Source of all values: a machine-learned model estimating the named method's output, not calculations or measurements. Some random noise has been added.

Property: binding energy; system: the nearest-neighbour configuration of an interstitial Cu atom and Fe substituting for Ga in GaSb (F-43m) (remark: all defects neutral); ML-HSE06 value: about 1.0 eV.
This section concerns a single Mg atom replacing Si placed at the V3Si-on-SiGe(110) interface (remark: an idealized interface), whose energy of segregation (dopant at the optimal interface site minus dopant in the semiconductor) in ML-r2SCAN is -1.1 eV.
With exchange and correlation described by ML-r2SCAN, the interface segregation energy (referenced to the dopant inside the semiconductor, negative if the best interface site attracts it) for an extra Hf atom between lattice sites at the V2C (relaxed from COD 1533881)/Si(001) interface (remark: an idealized interface) is about -2.8 eV.
The ML-HSE06 functional places the incremental binding energy (separate cluster and interstitial minus the combined complex, all neutral) for the complex formed when the Na_i defect joins the vacancy-centred MgV cluster in Ge at about 1.6 eV.
The short answer is that the ML-HSE06 pair binding energy for Ge at a site normally held by La with substitutional Cd on the La site as its nearest neighbour in La2O3 (remark: all defects neutral) is 3.4 eV.
The ML-r2SCAN number for the segregation energy of C at an interstitial site sitting between the Sc5Pb3 film and the Ge(001) surface (remark: an idealized interface) is about -2.85 eV.
With ML-r2SCAN, the segregation energy (energy change on moving the dopant from inside the semiconductor to its most stable interface site) for Mg occupying one Ge site in the interfacial region of HfSn/Ge(001) (remark: an idealized interface) is about -2.1 eV.
The ML-r2SCAN minimum segregation energy (interface minus semiconductor interior, at the most favourable site) for the Mg-on-Si substitution at the boundary between SiGe(110) and a film of CoSi2 (remark: an idealized interface) is -0.9 eV.
Result for the Cu(111)/HfSiO4(100) (zircon structure) junction incorporating B at 3.8 atoms per nm² (remark: this method failed a lab check: a work of adhesion's change between two substrates), ML-r2SCAN+rVV10 level, relaxed work of separation: 0.9 J/m².
ML-HSE06 neutral-state binding energy for Mg on the Al sublattice as a nearest neighbour of Cd on the La sublattice in LaAlO3: about 0.09 eV.
The value we adopt for the ML-HSE06 defect-defect binding energy of the first-neighbour pair formed by Cu occupying one Ge site and the Na interstitial in SiGe, ordered as zinc blende (the real alloy is random) (remark: all defects neutral) is 1.8 eV.
The short answer is that the ML-HSE06 binding energy (drop in energy from two distant neutral defects to one neutral pair) for the Ti_W substitutional defect and Mo substituting for W on neighbouring sites in monolayer WS2 is 0.83 eV.
According to ML-HSE06, the interstitial binding energy (relative to the existing neutral cluster and a distant neutral interstitial, positive if bound) for an extra C atom between lattice sites held at a vacancy decorated with three C on adjacent substitutional sites in Si equals 2.8 eV.
Within ML-HSE06, the binding energy for a single As atom replacing Si next to Sb substituting for Si in SiGe, ordered as zinc blende (the real alloy is random) (remark: all defects neutral) comes to 0.6 eV.
